ScRuPtZn intermetallic in F$\bar{4}$3m / ML-DFT-r2SCAN / interband ε2 (0.75 eV): 32.2
cesium neptunium fluoride Cs$_4$NpF$_{10}$ in I4/m / ML-DFT-r2SCAN / electron polaron binding: 229 meV
Cs2KNa3Pd3F18 in C2/c / ML-r2SCAN shifted to the HSE06 gap / refractive index at 589 nm: 1.63
amorphous Al$_{0.79}$Si$_{0.21}$O$_{1.167}$N$_{0.292}$ / ML-r2SCAN+rVV10 (remark: a learned potential made the glass) / mean coordination of the cations: 4.35